Estimates for ideal, clean interfaces

We ran ML-estimated r²SCAN+rVV10 on Ag(111) on top of NdMg2(111) and found that its work of separation is 1.9 J/m².